## amorphous Hf56La28Si9Ba7 oxide
ML-r²SCAN results
remark: a learned potential made the glass
static relative permittivity εr: 18

## a-Y18.7Ti13.1W3.5O64.7
ML-r²SCAN results
remark: a learned potential made the glass
static relative permittivity εr: 22

## a-Ta22.8Al5.6Ga2.5O69.1
ML-r²SCAN results
remark: a learned potential made the glass
static relative permittivity εr: 15

## a-Bi20.6Te16.2O63.2
ML-r²SCAN results
remark: a learned potential made the glass
static relative permittivity εr: 26

## a-AsSbPTe (atomic ratio As:Sb:P:Te = 67:13:7:13)
ML-r²SCAN results
remark: a learned potential made the glass
static relative permittivity εr: 26

## amorphous Ge23Si13Te52Se12
ML-r²SCAN results
remark: a learned potential made the glass
static relative permittivity εr: 16

## a-Al17.6Si9.2Sr5.7Zr5.7O61.8
ML-r²SCAN results
remark: a learned potential made the glass
static relative permittivity εr: 9

## amorphous Ge65Se23Te12
ML-r²SCAN results
remark: a learned potential made the glass
static relative permittivity εr: 24

## amorphous Ni27Si15Se35S23
ML-r²SCAN results
remark: a learned potential made the glass
static relative permittivity εr: 10

## a-Si18Ca17.6Al4.4O60.1
ML-r²SCAN results
remark: a learned potential made the glass
static relative permittivity εr: 8

## amorphous Ca64La25Ta11 oxide
ML-r²SCAN results
remark: a learned potential made the glass
static relative permittivity εr: 18

## amorphous La89Zr11 oxide
ML-r²SCAN results
remark: a learned potential made the glass
static relative permittivity εr: 27

## amorphous Ge18P18Se64
ML-r²SCAN results
remark: a learned potential made the glass
static relative permittivity εr: 9

## a-CaCNH (atomic ratio Ca:C:N:H = 16:15:11:58, mass density 2.696 g cm⁻³)
ML-r²SCAN results
remark: a learned potential made the glass
static relative permittivity εr: 11

## a-Si–Al–O–N (36.4 at.% Si, 1.5 at.% Al, 36 at.% O and 26.1 at.% N)
ML-r²SCAN results
remark: a learned potential made the glass
static relative permittivity εr: 5.9

## amorphous Si49Zr41Ni10 oxide
ML-r²SCAN results
remark: a learned potential made the glass
static relative permittivity εr: 10

## a-Te29.8Ba5.3O64.9
ML-r²SCAN results
remark: a learned potential made the glass
static relative permittivity εr: 21

## a-SiN:H (45 at.% Si, 44 at.% N and 11 at.% H, mass density 2.310 g cm⁻³)
ML-r²SCAN results
remark: a learned potential made the glass
static relative permittivity εr: 8

## a-La13.6Si11Al7.4Hf4.8O63.2
ML-r²SCAN results
remark: a learned potential made the glass
static relative permittivity εr: 14

## a-Lu33.1In3.7Zn4.1O59.2
ML-r²SCAN results
remark: a learned potential made the glass
static relative permittivity εr: 16

## a-Si27.3La7.3O65.5
ML-r²SCAN results
remark: a learned potential made the glass
static relative permittivity εr: 7.3

## amorphous B40K31W29 oxide
ML-r²SCAN results
remark: a learned potential made the glass
static relative permittivity εr: 6.7

## a-Y–La–Al–O–N (19 at.% Y, 14.7 at.% La, 9.5 at.% Al, 40.3 at.% O and 16.4 at.% N)
ML-r²SCAN results
remark: a learned potential made the glass
static relative permittivity εr: 21

## amorphous P73Sr17Ta10 oxynitride with 27% N
ML-r²SCAN results
remark: a learned potential made the glass
static relative permittivity εr: 8

## a-Zn19.7B12.6Ge9.7O58
ML-r²SCAN results
remark: a learned potential made the glass
static relative permittivity εr: 9

## a-TiH (atomic ratio Ti:H = 85:15, mass density 2.285 g cm⁻³)
ML-r²SCAN results
remark: a learned potential made the glass
static relative permittivity εr: 16

## a-P23.3B7.4O69.3
ML-r²SCAN results
remark: a learned potential made the glass
static relative permittivity εr: 4.8

## a-Ga21.5Sn8.8W4.9O64.7
ML-r²SCAN results
remark: a learned potential made the glass
static relative permittivity εr: 12

## a-W17.5Nb8.6O73.9
ML-r²SCAN results
remark: a learned potential made the glass
static relative permittivity εr: 14

## a-P23.4Zn9.1O67.5
ML-r²SCAN results
remark: a learned potential made the glass
static relative permittivity εr: 5.8

## a-NbTeSe (atomic ratio Nb:Te:Se = 35:22:43)
ML-r²SCAN results
remark: a learned potential made the glass
static relative permittivity εr: 19

## a-W13.8Zr12Al3.5O70.7
ML-r²SCAN results
remark: a learned potential made the glass
static relative permittivity εr: 13